Machine-learning estimates (not simulated directly).

The (001) face of SnGa₂MgBa₆As₈ [I4̄2m] (from the bulk band edges) was studied in ML-r2SCAN+rVV10, where its ionization energy equals 3.15 eV.